Please note that all values here are machine-learned estimates of the indicated method's results, not actual calculations or measurements. Some random noise has been added.

Going by ML-predicted HSE06, the defect-defect binding energy for the Na interstitial and a single Ta interstitial in adjacent positions in the BAs (F-43m) lattice (remark: all defects neutral) should be 1.2 eV.
The interfacial work of separation (both surfaces relaxed, impurity retained by the one that binds it more strongly) that ML-predicted r2SCAN+rVV10 assigns to Ni(001) on fluorite-type CaF2(111) with Cl impurities at 1.1e15 cm⁻² between them (remark: this method failed a lab check: a work of adhesion's change between two substrates) is about 0.6 J/m².
The ML-predicted HSE06 result for the association energy (energy released on pairing, with all species neutral) of a single N atom replacing O in the first coordination shell of Cr substituting for Ga in β-Ga2O3 is 1.6 eV.
Our ML-predicted r2SCAN estimate of the segregation energy per dopant atom for a single Mn interstitial placed at the ZrSi2-on-Ge(110) interface (remark: an idealized interface) is about -4.4 eV.
The ML-predicted r2SCAN prediction for the segregation energy (final minus initial energy as the dopant leaves the semiconductor interior for the best interface site) of the Ni5Ga3/Si(111) heterointerface hosting an interstitial Fe atom (remark: an idealized interface) is -2.1 eV.
The ML-predicted HSE06 data give the total binding energy (energy released on assembling the neutral cluster from isolated neutral defects) for a single ZnGaV defect in germanium as 1.8 eV.
ML-predicted HSE06 predicts the neutral-pair binding energy for a complex of Cr occupying one Ge site and Mn at an interstitial site at nearest-neighbour separation in germanium to be 2.4 eV.
The neutral binding energy (referenced to the two isolated neutral defects, positive if pairing is favoured) obtained with ML-predicted HSE06 for a pair of adjacent defects in Ge comprising substitutional S on the Ge site and substitutional Fe on the Ge site is 1.9 eV.
Result for a single Nb atom replacing Ge and one Re atom in place of a host Si atom on neighbouring sites in SiGe (F-43m), ML-predicted HSE06 level, complex binding energy (sum of the two neutral formation energies minus that of the neutral pair): about 2.6 eV.
ML-predicted r2SCAN+rVV10 | Cu(001)/C-ended tungsten carbide-type WC(0001) with Si at a dose of 1.3e15 cm^-2 between film and substrate (remark: this method has passed no lab check, and failed one on pairs that react) | relaxed separation work (lower of the values for leaving the impurity on the film or on the substrate) | 3.0 J/m2
Checked the ML-predicted HSE06 binding energy for SiC (P63mc) with substitutional F on the C site sitting right next to Bi on the C sublattice (remark: all defects neutral) and got 2.1 eV.
[ML-predicted r2SCAN] The segregation energy (negative when the best interface site is more stable than a site inside the semiconductor) for an interstitial Al atom sitting between the Mo3Si (A15) film and the Ge(111) surface (remark: an idealized interface) is -3.3 eV.
For Co occupying one Zr site in the first coordination shell of As substituting for Si in ZrSiO4 (I41/amd), the neutral binding energy (referenced to the two isolated neutral defects, positive if pairing is favoured) expected from ML-predicted HSE06 is 4.93 eV.
Estimated energy of segregation (dopant at the optimal interface site minus dopant in the semiconductor) for the S_i defect where WGe2 meets Si(111) (remark: an idealized interface) (ML-predicted r2SCAN): -2.7 eV.
